Task: estimate the ML-r2SCAN with HSE06's shift result for melt-quenched amorphous Mg-Ge-W-Hf-O (cation ratio Mg:Ge:W:Hf = 43:28:24:5) (remark: a learned potential made the glass; this method failed a lab check).
Answer: estimated Tauc gap 4.5 eV

Q: What does ML-r2SCAN give for Tb3NiGa3 (C2/m)?
A: The resistivity at 300 K is 91 μΩ cm.

Task: estimate the ML-r2SCAN+rVV10 with HSE06 band edges result for Rh (001)/CeO2 (111).
Answer: electron barrier 0.9 eV

Q: What does ML-r2SCAN+rVV10 give for melt-quenched amorphous La-Te-Al-O (cation ratio La:Te:Al = 57:32:11) (remark: a learned potential made the glass)?
A: The density is 5.7 g/cm³.

Task: estimate the ML-r2SCAN with hybrid band edges result for amorphous Si0.9Sm0.1O1.19N0.51 on GaN (remark: a learned potential made the glass; this method failed a lab check; 4f levels left out).
Answer: electron barrier 3.1 eV

Task: estimate the ML-r2SCAN result for Sc5Mg4Rh (P4/mmm).
Answer: plasma frequency 3.3 eV

Q: What does ML-r2SCAN give for Mn2ZrS4 (Cm)?
A: The shear modulus is 31 GPa.

Q: What does ML-r2SCAN give for a (010)-oriented surface of CuPd5Ga2 (P1)?
A: The surface energy is 1.5 J/m².

Task: estimate the ML-r2SCAN result for Ba2LaGdAs2 (C2/m).
Answer: shear modulus 11 GPa

Task: estimate the ML-r2SCAN result for Nb2V3Zn (R-3m).
Answer: plasma frequency 3.4 eV

Q: What does ML-r2SCAN+rVV10 give for P21/m TaSe3(001) on Fm-3m LiH(100) (remark: this method failed a lab check)?
A: The work of separation is 0.3 J/m².

Q: What does ML-r2SCAN+rVV10 with HSE06 band edges give for the trigonal CaMg2As2 (0001)/rhombohedral CuAlO2 (01-12) heterointerface?
A: The valence offset (film less substrate) is 1.8 eV.

Q: What does ML-r2SCAN give for Sc2MoO6 (I-42m)?
A: The static permittivity is 17.

Q: What does an ML model of a learned potential give for melt-quenched amorphous tantalum-germanium-tellurium-selenium (23 at.% Ta, 53 at.% Ge, 7 at.% Te and 17 at.% Se)?
A: The density is 5.4 g/cm³.

Task: estimate the ML-r2SCAN result for a (211)-oriented surface of Zn3Co10Cu2Si5 (Fm-3m).
Answer: surface energy 2.3 J/m²

Task: estimate the ML-HSE06 result for UVF6 (R-3).
Answer: electronic permittivity 2.6

Task: estimate the ML-HSE06 + spin-orbit coupling result for the InxAl1−xN (x = 0.0625)/In0.0625Al0.0625Ga0.875N heterojunction grown on AlN(10−10) (remark: this method failed a lab check).
Answer: hole barrier from the first layer into the second -0.8 eV

Task: estimate the ML-r2SCAN+rVV10 result for EuSr5Sb4 (P21).
Answer: energy of formation -1.3 eV per atom

Task: estimate the ML-r2SCAN with hybrid band edges result for a-Pr0.9Si0.1O0.94N0.4 on 4H-SiC (remark: a learned potential made the glass; this method failed a lab check; 4f levels left out).
Answer: electron barrier -0.2 eV

Q: What does ML-r2SCAN with HSE06 band edges give for a TiSe contact to N-terminated diamond (001) (remark: this method failed a lab check)?
A: The electron barrier is 3.3 eV.

Task: estimate the ML-r2SCAN result for Al with Cl in solid solution (750 K).
Answer: free energy of segregation to grain boundaries -1.4 eV

Task: estimate the ML-r2SCAN+rVV10 result for Fddd TiGe2(111) on Pm-3m NdZn(110) (remark: this method failed a lab check).
Answer: work of separation 2.4 J/m²

Task: estimate the ML-r2SCAN+rVV10 with HSE06 band edges result for P63/mmc Hf2S(0001) on F-43m ZnS(111)A (remark: this method failed a lab check).
Answer: electron barrier 1.0 eV

Q: What does ML-r2SCAN give for a NbSn2 contact to GaN (10-10)?
A: The interface energy is 1.4 J/m².